In place of calculations or measurements, all entries below give a machine-learned model's estimate of what the named method would yield. Some random noise has been added.

For La2O3 (0001) covered first with Cl at 4.7 atoms per nm² and then with Cr (110) (remark: this method failed a lab check: a work of adhesion's change between two substrates), the ML-predicted r2SCAN+rVV10 relaxed work of adhesion is 0.71 J/m².
With the ML-predicted HSE06 functional, the Eb (positive means attraction) for neutral pair from neutral constituents for the hydrogen-phosphorus pair (HO–PBe) in bromellite (BeO) works out to about 3.35 eV.
The predicted binding energy of the complex for neutral defects (positive if bound) for interstitial Al adjacent to interstitial F (Al_{i}–F_{i}) in InGaZnO4 (P2/m, an ordered alloy), using ML-predicted HSE06, is 3.8 eV.
For Ba at the Si position paired with interstitial C in zinc-blende Si0.5Ge0.5 (F-43m, No. 216, an ordered alloy), ML-predicted HSE06 gives the Eb (neutral defects, positive = bound) as 1.24 eV.
As for the Al interstitial at the boundary between Si (111) and a film of ErS (remark: an idealized interface), the segregation energy (best interface site versus semiconductor bulk, negative values favour pile-up) with ML-predicted r2SCAN comes out at -2.3 eV.
